These calculated values have been blurred a little, so none is exact.

Next is the Be-vacancy pair (Be_Al–V_Al) in zinc-blende aluminium arsenide (F-43m) (remark: Be_Al–v_Al can rearrange into a lower defect), where approximate HSE06 hybrid DFT puts the metastable (−2/−1) thermodynamic transition level above the valence band edge at 1.01 eV.
System: Sn replacing Al (Sn_Al) in α-aluminum(III) oxide (R-3c); functional: approximate r2SCAN meta-GGA; metastable (−1/0) thermodynamic transition level above the valence band edge: 5.09 eV.
In approximate r2SCAN meta-GGA, the metastable (−1/0) thermodynamic transition level above the valence band edge associated with the C-C pair (C_O–C_O) in ordered Hf0.5Zr0.5O2 (Pc, ordered alloy structure) (remark: a level of C_O–C_O may be missing) is 3.14 eV.
Going by approximate r2SCAN meta-GGA, the metastable (+1/+2) thermodynamic transition level above the valence band edge for the Zr-vacancy pair (Zr_Si–V_O) in quartz (silicon(IV) oxide) (P3221) (remark: Zr_Si–v_O(+2) may not be converged) should be 2.82 eV.
Checked the approximate HSE06 hybrid DFT metastable (−4/−3) thermodynamic transition level above the valence band edge for the Sc-Ta pair (Sc_Hf–Ta_Hf) in ordered Hf0.5Zr0.5O2 (Pc, ordered alloy structure) (remark: some electrons of Sc_Hf–Ta_Hf(-4) may be the host's own) and got about 5.00 eV.
In this work, the metastable (+2/+3) thermodynamic transition level above the valence band edge for Hf on La's site next to N on O's site in hexagonal La2O3 (P-3m1) at the approximate PBE0 level is 2.70 eV.
Approximate HSE06 hybrid DFT predicts the metastable (+3/+4) thermodynamic transition level above the valence band edge for N on O's site next to Si on La's site in hexagonal La2O3 (P-3m1) to be about 1.9 eV.
